Every entry in this file is a machine-learned estimate of what the listed functional would return, not a calculated or measured result. Some random noise has been added.

Turning to one C atom in place of a host Si atom at the interface of amorphous Zn0.7Zr0.3O1.3 on Si(001) (remark: an idealized interface; a learned potential made the glass), the surrogate r2SCAN segregation energy per dopant atom amounts to -0.73 eV.
When a single C atom replacing Ge and one Ni atom in place of a host Si atom in adjacent positions in the SiGe, ordered as zinc blende (the real alloy is random) lattice is treated with surrogate HSE06, the binding energy (cost of moving the two defects far apart, all species neutral) is 0.5 eV.
In this work, the relaxed work of separation for Al(001) in contact with corundum-type Al2O3(0001) across an interface containing an amount of Ti equivalent to 0.58 ML (remark: this method failed a lab check: a work of adhesion's change between two substrates) at the surrogate r2SCAN+rVV10 level is 1.8 J/m².
For the complex binding energy (sum of the two neutral formation energies minus that of the neutral pair) of Y substituting for Si paired with a single Cr atom replacing Ge at nearest-neighbour distance in SiGe, ordered as zinc blende (the real alloy is random), surrogate HSE06 yields 2.1 eV.
